Surrogate-model predictions

At the surrogate HSE06 level, a Ca_Ga substitution paired with Re substituting for Ga in β-Ga2O3 (C2/m) shows an association energy for Ca_Ga(-1) + Re_Ga(+1) → Ca_Ga–Re_Ga(0) of 0.52 eV. At the ML-predicted HSE06 level, interstitial Cu next to interstitial Fe in α-Al2O3 shows a neutral-state association energy of 0.97 eV.